Properties predicted by machine learning for known or invented materials:

At the ML-r²SCAN, of the electrons alone, at long wavelengths level, AgBeF₃ [C2/c] shows a birefringence of 0.03.
According to ML-HSE06, Co2As2O5 [Pccn] has a birefringence of 0.08.
At the ML-HSE06 level, BiSbTeO6 [P-31c] shows a birefringence of 0.09.
According to ML-r2SCAN, La2SiO5 [C2/c] has a birefringence of 0.04.
At the ML-r2SCAN level, Zr₉In₂TeS₁₅O₉ [C2/m] shows a birefringence of 0.53.
According to ML-r²SCAN and r²SCAN+rVV10, ordered AlSb₀.₅As₀.₅ [P4̄m2] has a birefringence of 0.01.
According to ML-HSE06, GaHfSbS₆ [P4₂nm] has a birefringence of 0.23.
According to ML-HSE06, RaSiO₃ [C2/c] has a birefringence of 0.03.